Surrogate-model predictions

crystal; system; method; result
monoclinic Ga₂O₃; complex formed by a Re-for-Ga substitution and interstitial Li; ML-estimated HSE06; complex binding energy (positive if bound) for neutral defects 0.1 eV
ordered ferroelectric HfZrO₄; interstitial Ca (Caᵢ) diffusion, charge state +2; estimated HSE06; migration barrier 2 eV